According to ML-r²SCAN, LaAg2Ga2 (I4/mmm) has a bulk modulus of 81 GPa. At the ML-r²SCAN level, Hf2Cr3Ir (P63/mmc) shows a bulk modulus of 141 GPa. According to ML-r²SCAN, Th2V2GeAsC2 (P63/mmc) has a bulk modulus of 139 GPa. At the ML-r²SCAN level, CoBr3Al6 (P3m1) shows a bulk modulus of 21 GPa.